Crystal & Space group & Method & Result \\
\hline
CsLu3Cu2Te6 & C2/m & ML-HSE06 hybrid DFT & predicted E$_{g}$ (with SOC) 0.92 eV \\
ZrNb$_{3}$ intermetallic & Cmcm & ML-r2SCAN meta-GGA & Q$_{LSP}$ (−ε′/ε″) at 633 nm 0.52 \\
GaSb$_{0.3125}$As$_{0.6875}$/In$_{0.5}$Ga$_{0.5}$As$_{0.8125}$P$_{0.1875}$ interface grown on GaAs(001) & - & ML-HSE06 with spin–orbit coupling & predicted band gap E$_{g}$ of the first layer 0.89 eV \\
magnesium mercury cadmium telluride (MgHg$_{2}$CdTe$_{4}$) & I-42m & ML-r²SCAN+rVV10 & m$_{e}$* in the ab plane 0.072 m0 \\
NpFr$_{2}$Br$_{2}$Cl$_{4}$ & I4/mmm & ML-r²SCAN+rVV10 & energy of the next same-spin conduction band above the lowest conduction band 0.02 eV \\
samarium technetium oxide (Sm$_{6}$TcO$_{12}$) & R-3 & ML-r²SCAN shifted to the HSE06 gap & direct-transition absorption onset at α = 10 × 10⁴ cm⁻¹ 3.10 eV \\
C$_{12}$H$_{13}$ZrO$_{4}$ & P2$_{1}$ & ML-r²SCAN with spin–orbit coupling & electronic band gap at the r2SCAN+SOC level 3.11 eV \\
zirconium palladium phosphide (Zr$_{4}$PdP) & P1 & ML-r2SCAN meta-GGA & Pugh's ratio B/G 2.76 \\
mercury zinc selenide (HgZnSe$_{2}$) & Cm & ML-r²SCAN+rVV10 and r²SCAN & highest figure of merit for piezoelectric energy harvesting 0.91 GPa \\
CaZr(SO4)3 & R3c & ML-r2SCAN meta-GGA & ionic dielectric constant ε$_{ion}$ 4.58 \\
IPt$_{2}$GaGe & P4/nmm & ML-r2SCAN meta-GGA & imaginary part of the interband dielectric function at 1 eV 22.0 \\
CdMnSc$_{2}$O$_{6}$ & R-3 & ML-r²SCAN+U & μ_0M_s 0.271 T \\